Estimates, from a fitted model

For each compound: ML-estimated bandgap [eV]; ML-estimated coefficient of thermal conductivity [W/(m K)]
HgSc2S0.5Se3.5, 1.10, 1.1
V2GeO6, 1.16, 4.6
BaLi2Ta2O7 [I4/mmm], 3.81, 2.0
Tl7AsSe6, 0.94, 0.32
SmRhCr2O9, 1.43, 3.2
Rb2Mn0.97Cd0.03Br6, 2.06, 0.58
NdSBrO3, 4.83, 1.7
BiOBr0.22I0.78, 1.73, 0.9
CdHo2Te4 [I-4], 1.19, 1.1
CsSn0.2Ge0.8Br3, 2.33, 0.40
K2Cr3AgSe6, 1.00, 1.2
CdCu2GeSe1.71S2.29, 1.72, 1.6
Tm0.02Ne0.98, 16.64, 4.0
Ag3SbS4 [P-43m], 1.40, 0.56
Cs0.9K0.1ScBr4, 3.87, 0.61
Sr0.19Mg0.81O, 6.37, 6.4
NaVSe2O8, 2.55, 1.8
GaEuTeO6, 3.07, 6.1
Na2Sn(AsS3)2, 1.90, 1.0
Ga2Se0.2S2.8, 2.95, 2.1
HfCuN2 [R-3m], 1.59, 11
YbNb0.95V0.05O4, 4.73, 3.2
K2Ho2Ti3O10, 3.37, 2.0
TlScO2, 2.55, 2.6
SmInTe2O9 [Pnma], 3.21, 2.4
Si0.2Se2Mo0.8, 1.18, 7.4
Na0.95Rb0.05I, 5.70, 1.2
Nd3SiSe6I, 2.09, 0.62
TlFeSeO, 0.86, 2.0
P2S3O12, 6.82, 4.2
K3Cr1.8Er0.2As3S12, 1.52, 1.0
NaIr0.22Mo1.78O6, 1.85, 2.1